According to ML-r2SCAN, Mg₄EuO(BO₃)₃ in Cm has a CBM effective mass of 27.7 m_e.
At the ML-r2SCAN+rVV10 with HSE06 band edges level, the strontium self-interstitial in Sr₃AlAs₃ in Cmce (growth conditions giving the lowest defect formation energy) (remark: further charges may be stable) shows a formation energy with the Fermi level at midgap of 2.68 eV.
According to ML-HSE06, melt-quenched amorphous Si-Sc-La-O-N (cation ratio Si:Sc:La = 62:21:17, N/(N+O) = 0.1) (remark: a learned potential made the glass) has an estimated band gap (tail states included) of 4.91 eV.
According to ML-r2SCAN+rVV10, a neutral silver-site vacancy in Cs₂AgVS₄ in Fddd (at the Ag-rich extreme) has a formation energy of 1.51 eV.